{"formula": "TiSb2 on SiGe(001)", "xc": "ML-DFT-r2SCAN", "γ_int [J/m2]": 1.00}
{"formula": "Ca₅Si₃/CdSe(0001) stack", "xc": "ML-DFT-r2SCAN", "γ_int [J/m2]": -1.97}
{"formula": "V on GaN(10-10)", "xc": "ML-DFT-r2SCAN", "γ_int [J/m2]": 0.31}
{"formula": "MgIn on diamond(001)", "xc": "ML-DFT-r2SCAN", "γ_int [J/m2]": 3.91}
{"formula": "ZrAg/AlN(10-10) stack", "xc": "ML-DFT-r2SCAN", "γ_int [J/m2]": 1.64}
{"formula": "Ti3Pt5 on GaN(10-10)", "xc": "ML-DFT-r2SCAN", "γ_int [J/m2]": 1.07}
{"formula": "Mo2C on AlSb(001)", "xc": "ML-DFT-r2SCAN", "γ_int [J/m2]": 1.49}
{"formula": "Ta₂AlC/InAlP₂(110) stack", "xc": "ML-DFT-r2SCAN", "γ_int [J/m2]": 0.69}
{"formula": "Hf₂Ga/c-BN(001) stack", "xc": "ML-DFT-r2SCAN", "γ_int [J/m2]": 2.48}
{"formula": "NiSi₂/SiGe(100) stack", "xc": "ML-DFT-r2SCAN", "γ_int [J/m2]": 0.78}
{"formula": "ZrGa2 on AlAs(110)", "xc": "ML-DFT-r2SCAN", "γ_int [J/m2]": 0.94}
{"formula": "YH₂/AlGaN₂(10-10) stack", "xc": "ML-DFT-r2SCAN", "γ_int [J/m2]": 0.52}
{"formula": "ErAu/Si(111) stack", "xc": "ML-DFT-r2SCAN", "γ_int [J/m2]": 0.35}
{"formula": "YIr/Ga₂AsP(110) stack", "xc": "ML-DFT-r2SCAN", "γ_int [J/m2]": -0.25}
{"formula": "PdCu on 4H-SiC(0001)", "xc": "ML-DFT-r2SCAN", "γ_int [J/m2]": 0.86}
{"formula": "CuGa₂/ZnSe(001) stack", "xc": "ML-DFT-r2SCAN", "γ_int [J/m2]": 0.60}
{"formula": "ZrRu/c-BN(001) stack", "xc": "ML-DFT-r2SCAN", "γ_int [J/m2]": 3.19}
{"formula": "Ta₂Ni/Si(110) stack", "xc": "ML-DFT-r2SCAN", "γ_int [J/m2]": 0.21}
{"formula": "ScIr₂/Si(100) stack, with Ge segregation", "xc": "ML-DFT-r2SCAN", "γ_int [J/m2]": -0.21}
{"formula": "Zr₅Si₃/BP(001) stack", "xc": "ML-DFT-r2SCAN", "γ_int [J/m2]": 0.95}
{"formula": "Gd/Cd₂SeTe(001) stack", "xc": "ML-DFT-r2SCAN", "γ_int [J/m2]": -2.87}
{"formula": "PdSi/AlGaSb₂(110) stack", "xc": "ML-DFT-r2SCAN", "γ_int [J/m2]": 0.42}
{"formula": "Mo5Si3 on ZnO(000-1)", "xc": "ML-DFT-r2SCAN", "γ_int [J/m2]": 0.66}
{"formula": "IrSi/Ge(111) stack", "xc": "ML-DFT-r2SCAN", "γ_int [J/m2]": 0.99}